Estimated by a model fitted to DFT

At the estimated r2SCAN+rVV10 level, a hexagonal NbB2 (10-11)/hexagonal Nb2GaC (0001) junction shows an interfacial work of separation of 4.63 J m⁻².
According to estimated r2SCAN+rVV10, a cubic TiN (100)/Mn5Si3-type Y5Si3 (10-10) junction has an interfacial work of separation of 1.68 J m⁻².
According to estimated r2SCAN+rVV10, P-6m2 MoP(0001) on I4/mcm Ta2Ni(110) has an interfacial work of separation of 5.7 J m⁻².
According to estimated r2SCAN+rVV10, a hexagonal Sc5Si3 (10-10)/cubic BaO (100) junction (remark: this method failed a lab check: work of separation) has an interfacial work of separation of 1.51 J m⁻².
At the estimated r2SCAN+rVV10 level, a hexagonal WC (10-10)/tetragonal BaS3 (100) junction (remark: this method failed a lab check: work of separation) shows an interfacial work of separation of 1.19 J m⁻².
According to estimated r2SCAN+rVV10, Im-3m Ta(111) on Fm-3m Rb2TeCl6(111) (remark: this method failed a lab check: work of separation) has an interfacial work of separation of 1.76 J m⁻².
At the estimated r2SCAN+rVV10 level, a cubic LuMg (110)/zinc-blende ZnTe (110) junction (remark: this method failed a lab check: work of separation) shows an interfacial work of separation of 1.62 J m⁻².
At the estimated r2SCAN+rVV10 level, a cubic MgAu (110)/L12 ThRh3 (100) junction shows an interfacial work of separation of 2.98 J m⁻².
According to estimated r2SCAN+rVV10, a hexagonal Zr5Ge3 (10-10)/perovskite PrScO3 (001) junction (remark: this method failed a lab check: work of separation) has an interfacial work of separation of 2.44 J m⁻².
At the estimated r2SCAN+rVV10 level, a cubic YIr2 (100)/cubic LaRh2 (100) junction shows an interfacial work of separation of 4.48 J m⁻².
At the estimated r2SCAN+rVV10 level, a fcc Al (110)/hexagonal NbAu2 (11-20) junction shows an interfacial work of separation of 2.95 J m⁻².
According to estimated r2SCAN+rVV10, a cubic RbF (100)/double perovskite Ca3WO6 (001) junction has an interfacial work of separation of 1.09 J m⁻².
According to estimated r2SCAN+rVV10, a CsCl-type NdZn (100)/orthorhombic Zr3AlN (021) junction has an interfacial work of separation of 2.84 J m⁻².
According to estimated r2SCAN+rVV10, Fm-3m PtSn2(111) on R-3m Sb2Te2Se(0001) (remark: this method failed a lab check: work of separation) has an interfacial work of separation of 0.37 J m⁻².
According to estimated r2SCAN+rVV10, a fcc Ag (100)/cubic PmPo (100) junction has an interfacial work of separation of 1.44 J m⁻².
According to estimated r2SCAN+rVV10, I-42d ZnSiAs2(110) on I-42d ZnSnP2(110) has an interfacial work of separation of 1.86 J m⁻².
At the estimated r2SCAN+rVV10 level, Cmcm SrSn(001) on Pm-3m TbZn(100) shows an interfacial work of separation of 1.69 J m⁻².
At the estimated r2SCAN+rVV10 level, a fcc Co (100)/δ-ZnCl2 (010) junction (remark: this method failed a lab check: work of separation) shows an interfacial work of separation of 1.05 J m⁻².
According to estimated r2SCAN+rVV10, Be(0001) on InTaO4(−111) (wolframite structure) (remark: this method failed a lab check: a work of adhesion's change between two substrates) has an interfacial work of separation of 1.51 J m⁻².
According to estimated r2SCAN+rVV10, Pm-3m YbHg(111) on Fm-3m Mg2Si(110) (remark: this method failed a lab check: work of separation) has an interfacial work of separation of 1.62 J m⁻².
According to estimated r2SCAN+rVV10, a cubic AuZn (100)/hexagonal BaNiO3 (11-20) junction (remark: this method failed a lab check: work of separation) has an interfacial work of separation of 1.75 J m⁻².
At the estimated r2SCAN+rVV10 level, a rhombohedral Y2C (0001)/cubic ZrN (100) junction shows an interfacial work of separation of 1.87 J m⁻².
According to estimated r2SCAN+rVV10, a trigonal Ta2C (01-11)/δ-NbN (100) junction has an interfacial work of separation of 2.86 J m⁻².
According to estimated r2SCAN+rVV10, P4/mmm NbRu(101) on P4/mbm Mo3B2(110) has an interfacial work of separation of 5.5 J m⁻².